Compound	Functional	Schottky barrier to the conduction band [eV]
Rh(111) bonded to YTaO4(010) (M′-fergusonite type)	ML-r2SCAN+rVV10 with HSE06 band edges	1.51
Co(0001) bonded to MgTiO3(0001) (ilmenite type)	ML-r2SCAN+rVV10 with HSE06 band edges	2.14
Cu(001) bonded to LaInO3(001) (orthorhombic perovskite type)	ML-r2SCAN+rVV10 with HSE06 band edges	1.54
Fe(110) on LiTaO3(11−20) (lithium niobate structure)	ML-r2SCAN+rVV10 with HSE06 band edges	1.28